Machine-learning estimates for materials that may not exist (not simulated directly)

Q: What does ML-r2SCAN+rVV10 give for trigonal C₉H₈MgN₂O₆ (P3m1, #156)?
A: The estimated VBM–CBM gap is 3.18 eV.

Q: What does ML-r2SCAN+rVV10 give for 1T-PdTe₂(0001)/cubic BeSe(100) (remark: this method failed a lab check)?
A: The work of separation (WoS) is 0.44 J m⁻².

Task: estimate the ML-DFT-r2SCAN result for the (110) face of tetragonal SrAu₄Ge₄ (I422, #97).
Answer: vacuum work function 3.69 eV

Task: estimate the ML-DFT-HSE06 result for the (012) face of orthorhombic BiMoO₄ (Pna2₁, #33) (from the bulk band edges).
Answer: VBM depth below vacuum 5.78 eV

Task: estimate the ML-r2SCAN+rVV10 result for orthorhombic GaTeBr (Cmc2₁, #36).
Answer: static k value 8.6

Task: estimate the ML-r2SCAN+rVV10 with HSE06 band edges result for a NbS₂ contact to single-layer MoSi₂N₄ (remark: this method failed a lab check).
Answer: Schottky barrier Φ_n 2.00 eV

Q: What does ML-TASK give for TaNbSi2N6 (Pm)?
A: The estimated VBM–CBM gap is 1.62 eV.

Task: estimate the ML-r2SCAN+rVV10 result for Zn and Ca on each other's sites in CaZnTe2 (P-4m2) (charge: 0).
Answer: close anti-site pair energy 0.02 eV

Task: estimate the ML-DFT-r2SCAN result for the (112) face of tetragonal Ra₂ScO₃F (I4mm, #107).
Answer: VBM depth below vacuum 3.62 eV

Q: What does an ML model of a dielectric-dependent hybrid+SOC give for the Sr₀.₅Pb₀.₅ZrO₃/Ba₀.₅Sr₀.₅Zr₀.₇₅Sn₀.₂₅O₃ heterojunction on a (001) Sr₀.₅Pb₀.₅SnO₃ substrate (remark: this method failed a lab check)?
A: The barrier height for holes going from Sr₀.₅Pb₀.₅ZrO₃ to Ba₀.₅Sr₀.₅Zr₀.₇₅Sn₀.₂₅O₃ is 1.39 eV.

Q: What does ML-DFT-PBEsol give for the (310) face of tetragonal Ba₂NpMoO₆ (I4/m, #87)?
A: The specific surface energy is 1.16 J m⁻².

Q: What does ML-DFT-r2SCAN give for an isolated Y solute atom in bct indium?
A: The heat of solution ΔH_sol from the pure element is -1.50 eV.

Q: What does ML-r2SCAN+rVV10 with HSE06 band edges give for a 1T-TaSe₂ contact to single-layer PtSe₂ (remark: this method failed a lab check)?
A: The Schottky barrier Φ_n is 0.86 eV.

Task: estimate the ML-r2SCAN+D3 result for As₆₁Te₃₉ glass (remark: a learned potential made the glass).
Answer: estimated electronic gap not counting tail states 1.06 eV

Q: What does ML-DD-RSH-CAM with spin-orbit coupling give for Y4As2S3 (P2/m)?
A: The estimated VBM–CBM gap is 0.92 eV.

Task: estimate the ML-DFT-r2SCAN result for tetragonal TaReMn (I4mm, #107).
Answer: incompressibility 263 GPa